ML estimates for possibly hypothetical materials (not simulated directly)

an ML model of a learned potential run on gallium strontium aluminum oxide glass (Sr/(Ga+Sr+Al) = 0.28, Al/(Ga+Sr+Al) = 0.16) finished: density ρ = 4.04 g/cm^3
ML-r²SCAN run on Pt3Lu/amorphous Al2O3, with 2 O/nm² at the interface (remark: a learned potential made the glass) finished: unrelaxed Wad = 2.60 J m-2
ML-r2SCAN+U run on YLaO3 (Pnma) finished: estimated energy band gap = 5.01 eV
ML-r²SCAN run on K2VSbO6(311) (Fm-3m, #225) finished: VBM depth below vacuum = 5.27 eV
ML-r2SCAN+rVV10 run on Cs3Ba2SrBi3(100) (Amm2, #38) finished: surface energy per unit area = 0.35 J m-2
ML-r2SCAN with hybrid band edges run on Si/amorphous Zr0.9Ti0.1O1.22N0.52 interface (remark: a learned potential made the glass; this method failed a lab check) finished: conduction band offset (CBO, Zr0.9Ti0.1O1.22N0.52 relative to Si) = 0.48 eV
ML-r²SCAN run on NaMgAl6TlF27 (P1, #1) finished: average electron effective mass = 11.7 m0
ML-r2SCAN+rVV10 run on TlGe2O3(2-1-12) (P-31m, #162) finished: surface energy per unit area = 0.36 J m-2
ML-r²SCAN run on CaGdCuTe2S (Cmcm) finished: average electron effective mass = 0.54 m0
ML-r2SCAN with HSE06's shift run on silicon calcium boron oxide glass (Ca/(Si+Ca+B) = 0.4, B/(Si+Ca+B) = 0.1) (remark: a learned potential made the glass; this method failed a lab check) finished: estimated Tauc bandgap Eg = 6.51 eV
ML-r2SCAN on a learned potential's paths run on Ti7NbC8 (Fm-3m), C migration by the vacancy mechanism, path: the easiest finished: E_mig = 4.30 eV
ML-r2SCAN+rVV10 run on amorphous W49Si31Al20 oxide (remark: a learned potential made the glass) finished: Young modulus = 44.2 GPa
ML-r²SCAN run on Hf4Zr (I4/m) finished: plasma energy = 4.71 eV
ML-r2SCAN+U, with HSE06's ε∞ run on K4MgFe3(VO4)4 (P-1, #2) finished: low-frequency dielectric constant = 9.7
ML-r²SCAN run on LaAu3Zn4 (P42/n) finished: modulus of rigidity (G) = 19.2 GPa
ML-r2SCAN+rVV10 run on Pb3O2(OH)Cl (R-3, #148) finished: average electron effective mass = 0.69 m0